Predictions of a model fitted to DFT for possibly hypothetical materials

Crystal, Functional, Remark, Static dielectric constant
glassy 74.2SiO2-25.8La2O3 (mol%), ML-DFT-r2SCAN, a learned potential made the glass, 11.9
glassy 70.1Y2O3-16.8B2O3-13.1CaO (mol%), ML-DFT-r2SCAN, a learned potential made the glass, 16.0